Cs2Mo3As3(20-21) surface in #187 by ML-r2SCAN+rVV10 => surface energy γ 0.44 J/m²
Hf4Zr16Mn2Al5Ga5(100) surface in #97 by ML-DFT-r2SCAN => surface energy γ 1.93 J/m²
CrNiGe2 in P4/nmm, (102) surface by ML-DFT-r2SCAN => surface energy γ 1.11 J/m²
Fe5Ni2Pt in I4/mmm, (114) surface by ML-DFT-r2SCAN => surface energy γ 2.16 J/m²